Predictions of a model fitted to DFT (not calculations)

Calculations on Ag2Cu2Zr3Se8 (C2/m) with ML-DFT-r2SCAN yield an electron effective mass of 0.8 electron masses.

Calculations on orthorhombic TcF3 (technetium(III) fluoride) (Pmmn, No. 59) with ML-r²SCAN+rVV10 yield an electron effective mass of 4 electron masses.

Calculations on triclinic C22H24N2O18 (P-1, No. 2) with ML-r²SCAN+rVV10 yield an electron effective mass of 6 electron masses.

With ML-r²SCAN+rVV10, we obtain for triclinic RbTl2LaBr6 (P1, No. 1) an electron effective mass of 12 electron masses.

Calculations on monoclinic ZnFeSi2O6 (C2/m, No. 12) with ML-r²SCAN+U yield an electron effective mass of 0.5 electron masses.

With ML-r²SCAN+rVV10, we obtain for monoclinic C7H11NO3S (Cc, No. 9) an electron effective mass of 5 electron masses.

Calculations on monoclinic Al2Co2Te3S3 (P2_1, No. 4) with ML-DFT-r2SCAN yield an electron effective mass of 2.1 electron masses.

With ML-r²SCAN+rVV10, we obtain for orthorhombic Lu3AlO6 (Cmc2_1, No. 36) an electron effective mass of 0.5 electron masses.

With ML-DFT-r2SCAN, we obtain for triclinic La2(TeO3)3 (P-1, No. 2) an electron effective mass of 2.2 electron masses.

Calculations on Y8Mn7Bi3O27 (Fmmm) with ML-r²SCAN+U yield an electron effective mass of 1.6 electron masses.

With ML-DFT-r2SCAN, we obtain for Sr2Al6O11 (Pnnm) an electron effective mass of 0.4 electron masses.

Calculations on Cu2MgO3 (Pmmn) with ML-r²SCAN+U yield an electron effective mass of 4 electron masses.

Calculations on tetragonal AuBe2AlTe4 (I-42m, No. 121) with ML-r²SCAN+rVV10, without spin-orbit coupling, over all directions yield an electron effective mass of 0.4 electron masses.

Calculations on monoclinic Tl3YU2Te6 (Pc, No. 7) with ML-r²SCAN+rVV10 yield an electron effective mass of 1.1 electron masses.

With ML-HSE06 with spin-orbit coupling where it matters, over all directions, we obtain for cubic Ra4TeO7 (F-43m, No. 216) an electron effective mass of 0.4 electron masses.

With ML-r²SCAN+rVV10, we obtain for orthorhombic Cs2PdI2Br2 (Pmm2, No. 25) an electron effective mass of 0.8 electron masses.

With ML-r²SCAN+rVV10, we obtain for Sr3GeN4 (Pnma) an electron effective mass of 0.7 electron masses.

Calculations on MgNiZrO4 (P1) with ML-r²SCAN+U yield an electron effective mass of 6 electron masses.

With ML-r²SCAN+rVV10, we obtain for rhombohedral ZnBi2Te4 (R-3m, No. 166) an electron effective mass of 0.21 electron masses.

Calculations on monoclinic Cs2Al2TeS3 (Cm, No. 8) with ML-r²SCAN+rVV10 yield an electron effective mass of 0.6 electron masses.

Calculations on Cs8TaSn14Br41 (P31m) with ML-r²SCAN+rVV10 yield an electron effective mass of 4 electron masses.

Calculations on tetragonal NaSr5GeSe5 (P-42m, No. 111) with ML-DFT-r2SCAN yield an electron effective mass of 0.7 electron masses.

With ML-r²SCAN+rVV10, we obtain for trigonal Cs3KZn2Cl8 (P-3m1, No. 164) an electron effective mass of 0.4 electron masses.

Calculations on monoclinic Na2CdPd2O6 (C2/m, No. 12) with ML-DFT-r2SCAN yield an electron effective mass of 1.8 electron masses.

With ML-DFT-r2SCAN, we obtain for trigonal LaGa2RePoO11 (P-31c, No. 163) an electron effective mass of 1.0 electron masses.

Calculations on orthorhombic Ba2NbO3N (Immm, No. 71) with ML-DFT-r2SCAN yield an electron effective mass of 0.3 electron masses.

With ML-r²SCAN+rVV10, we obtain for triclinic C15H12TbN4O4 (P-1, No. 2) an electron effective mass of 9 electron masses.

With ML-DFT-r2SCAN, we obtain for triclinic PbMg39O40 (P-1, No. 2) an electron effective mass of 0.8 electron masses.

Calculations on triclinic Bi3SbS6 (P-1, No. 2) with ML-HSE06 with spin-orbit coupling where it matters, over all directions yield an electron effective mass of 0.5 electron masses.

Calculations on triclinic Ag2TiSeO6 (P-1, No. 2) with ML-r²SCAN+U yield an electron effective mass of 0.6 electron masses.

Calculations on C14H13N3O4S2 (Cm) with ML-DFT-r2SCAN yield an electron effective mass of 8 electron masses.

Calculations on Li4Ca(BO3)2 (Pnnm) with ML-DFT-r2SCAN yield an electron effective mass of 0.6 electron masses.